Approximate values from a learned model for real and hypothetical materials

At the ML-DFT (r2SCAN) level, a dilute solid solution of aluminum in iridium (Fm-3m) shows a heat of solution with respect to the pure elemental solute of -1.7 eV.